Estimates for ideal, clean interfaces

{"formula": "Mo2N(100) [I41/amd]/LaZn5(10-10) [P6/mmm] interface", "xc": "surrogate r²SCAN+rVV10", "ideal work of separation (W_sep) [J/m2]": 2.84}